Ag12Sc3Se12Y [I41/amd]
functional: ML-r2SCAN+rVV10
remark: without LO-TO splitting
top optical phonon: 263 cm-1

BaPt4Sn2Sr(11-20) [P-6m2]
functional: ML-r2SCAN
work function: 3.65 eV

SnTe3Y [R3m]
functional: ML-HSE06
predicted band gap: 0.00 eV

CuK2O8Rb4Si2 [Cc], 300 K
functional: ML-r2SCAN
isotopically pure lattice thermal conductivity: 0.75 W/(m K)

AsKNa4O5 [P-1], antisite As on the Na sublattice
functional: ML-HSE06
remark: further charges may be stable
transition level above valence band (0/-1): 3.72 eV

amorphous Si48Ta28La24 oxynitride with 34% N
functional: an ML model of a learned potential
density: 5.40 g/cm³

AlBaFO4Sr2 [I4/mcm], O-site Cl, in the growth limit that most favours this defect
functional: ML-r2SCAN with HSE06 band edges
remark: further charges may be stable
formation energy with Fermi level in mid gap: 1.68 eV

Si3V4(110) [I-43d]
functional: ML-r2SCAN
work function: 4.43 eV

Y2RuCo3 [P63/mmc]
functional: ML-r2SCAN
plasma frequency: 2.85 eV

Fd-3m ZrW2(100) on Pnnm CrB4(101)
functional: ML-r2SCAN+rVV10
remark: this method failed a lab check
work of separation: 4.95 J/m²

Bi2Br12K2MgZn [R-3m]
functional: ML-r2SCAN+rVV10
static permittivity: 8.5

a-SiO2/(In,Ga)Ox/a-HfO2 (In:Ga = 75:25 in the interlayer)
functional: ML-r2SCAN
remark: a learned potential made the glass; this method failed a lab check; the HfO2 is largely crystalline
threshold shift: -0.109 V

single-layer SnO/Al(110)
functional: ML-r2SCAN+rVV10 with HSE06 band edges
remark: this method failed a lab check
electron barrier: 1.63 eV

amorphous germanium lanthanum niobium oxynitride (Ge0.78La0.14Nb0.08O0.788N0.788)
functional: ML-r2SCAN+rVV10
remark: a learned potential made the glass
density: 5.08 g/cm³

amorphous La–Hf–Al–Sc–O (21.2 at.% La, 7.7 at.% Hf, 7.3 at.% Al, 2.3 at.% Sc and 61.5 at.% O)
functional: ML-r2SCAN+rVV10
remark: a learned potential made the glass
Young's modulus: 98 GPa

MgCd2ZnSe4 [I-4], Cd vacancy, in the growth that favours it most
functional: ML-r2SCAN+rVV10 with HSE06 band edges
remark: further charges may be stable
formation energy with Fermi level in mid gap: 1.76 eV